Machine-learned estimates follow: all values approximate what the named method would give, and none is a calculation or measurement. Some random noise has been added.

For a film of Tl(0001) on aluminium diboride-type MgB2(10-11) with Si at 0.88 monolayer coverage at the interface (remark: this method has passed no lab check, and failed one on pairs that react), the relaxed film-substrate work of separation at the ML-estimated r2SCAN+rVV10 level of theory is 0.9 J/m².
The ML-estimated r2SCAN+rVV10 data give the film-substrate work of separation (including relaxation, with the impurity remaining on the surface where it is more stable) for the Pd(111)/tetragonal zirconia-type HfO2(101) interface with Mn at a coverage of 1/4 ML (remark: this method failed a lab check: a work of adhesion's change between two substrates) as about 1.37 J/m2.
The ML-estimated r2SCAN+rVV10 prediction for the interfacial work of separation of Al(111) on molybdenum disilicide-type MoSi2(001) with 6.1 atoms of O per square nanometre trapped beneath the film (remark: this method has passed no lab check, and failed one on pairs that react) is about 1.77 J/m2.
Using ML-estimated r2SCAN, we find that the relaxed interfacial work of separation for a layer of Sb(0001) on a substrate of fluorite-type CoSi2(111) with a sheet density of 2.7e14 Cr atoms per cm² sandwiched between them (remark: not checked against measurements) is 0.77 J/m².
Turning to the W(110)-on-Ta2B(101) (CuAl2 structure) interface carrying 10.3 atoms/nm² of B (remark: this method has passed no lab check, and failed one on pairs that react), the ML-estimated r2SCAN+rVV10 relaxed separation work amounts to about 5.5 J/m².
Result for the Cr(110)/NiGe(011) (MnP structure) interface with N at 1/3 monolayer coverage (remark: this method has passed no lab check, and failed one on pairs that react), ML-estimated r2SCAN+rVV10 level, interfacial work of separation (both surfaces relaxed, impurity retained by the one that binds it more strongly): about 1.9 J/m2.
In ML-estimated r2SCAN+rVV10, the work of separation after relaxation associated with the W(110)/La2SiO5(-101) (X1 oxyorthosilicate structure) interface with 3.5 atoms/nm² of O (remark: this method failed a lab check: a work of adhesion's change between two substrates) is 1.2 J/m².
System: the Ga(010)/corundum-type Al2O3(01-12) interface after the addition of O at 5.1 atoms per nm² (remark: this method failed a lab check: a work of adhesion's change between two substrates); functional: ML-estimated r2SCAN+rVV10; relaxed film-substrate work of separation: 1.7 J/m2.
The ML-estimated r2SCAN number for the relaxed separation energy per unit area of the Cu(111)/tugarinovite-type MoO2(100) boundary decorated with C at 13.4 atoms per nm² (remark: not checked against measurements) is 0.44 J/m².
The ML-estimated r2SCAN+rVV10 functional places the work of adhesion (energy per area to part the interface into relaxed surfaces, leaving the impurity where the energy is lower) for Sr(111) deposited over 6.6e14 atoms/cm² of F on Ta-ended Ta2N(10-11) (ε-Fe2N structure) (remark: this method has passed no lab check, and failed one on pairs that react) at 2.02 J/m2.
If you need the relaxed adhesion energy (work per area to split the interface, minimized over which surface keeps the impurity) for the Ni(001)-on-rock salt-type MgO(001) interface carrying 11.4 Cr atoms per square nanometre (remark: this method failed a lab check: a work of adhesion's change between two substrates), ML-estimated r2SCAN+rVV10 gives 1.5 J/m².
ML-estimated r2SCAN+rVV10 predicts the relaxed work of separation (cost per unit area of detaching the film, with the impurity on the more favourable face) for an interface holding 2.1e14 atoms/cm² of H between Ir(111) and HfO2(111) (baddeleyite structure) (remark: this method failed a lab check: a work of adhesion's change between two substrates) to be 1.3 J/m2.
